These calculated values have been blurred a little, so none is exact

Q: What does approximate HSE06 give for substitutional Mg on the Al sublattice paired with Si on the Al site in α-Al2O3 (remark: some electrons of Mg_Al–Si_Al(-4) may be the host's own; some electrons of Si_Al(-3) may be the host's own)?
A: The binding energy (positive if they attract) (Mg_Al(-1) + Si_Al(-3) → Mg_Al–Si_Al(-4)) is -0.38 eV.

Q: What does approximate HSE06 give for the nearest-neighbour configuration of Ti at a site normally held by Hf and an empty Hf lattice site in o-HfO2 (space group Pca21) (remark: Ti_Hf–v_Hf(-6) may not be converged; Ti_Hf–v_Hf can rearrange into a lower defect; v_Hf(-4) may not be converged; v_Hf can rearrange into a lower defect)?
A: The binding energy (positive if they attract) (Ti_Hf(-2) + v_Hf(-4) → Ti_Hf–v_Hf(-6)) is -0.75 eV.

Q: What does approximate HSE06 give for a C_i interstitial next to interstitial oxygen in silicon?
A: The E_B (neutral) is 1.95 eV.

Task: estimate the approximate HSE06 result for the V_O-H_i pair in wurtzite BeO.
Answer: energy gain upon v_O(-2) + H_i(-1) → v_O–H_i(-3) 0.71 eV